Output of a DFT surrogate for known or invented materials:

[ML-DFT-r2SCAN] MnAu5Zn4 (P4/mmm): spectral reflectance R(λ) at 650 nm = 77.7 %
[ML-DFT-r2SCAN] SrMg5Si3 (Cmcm): spectral reflectance R(λ) at 650 nm = 52.4 %
[ML-DFT-r2SCAN] La3Ni6B4Pd4Pt (Cmmm): spectral reflectance R(λ) at 650 nm = 56.8 %
[ML-DFT-r2SCAN] Ti4PdN2 (Cmcm): spectral reflectance R(λ) at 650 nm = 54.5 %
[ML-DFT-r2SCAN] Mn7Cr5 (C2/m): spectral reflectance R(λ) at 650 nm = 42.7 %
[ML-DFT-r2SCAN] La2Pd3CuAs4 (P-4m2): spectral reflectance R(λ) at 650 nm = 43.1 %
[ML-DFT-r2SCAN] Nb2AlSb3 (P-4m2): spectral reflectance R(λ) at 650 nm = 47.7 %
[ML-DFT-r2SCAN] W3OsIr2 (P4/mmm): spectral reflectance R(λ) at 650 nm = 56.0 %
[ML-DFT-r2SCAN] Rb2Sr2LiSbAu2 (P-6): spectral reflectance R(λ) at 650 nm = 35.9 %
[ML-DFT-r2SCAN] La2Ga4Ge3S2 (I4/mmm): spectral reflectance R(λ) at 650 nm = 50.7 %
[ML-DFT-r2SCAN] Y2Sc2Sn2C (I4/mmm): spectral reflectance R(λ) at 650 nm = 47.8 %
[ML-DFT-r2SCAN] Fe2BaGa (P4/mmm): spectral reflectance R(λ) at 650 nm = 51.0 %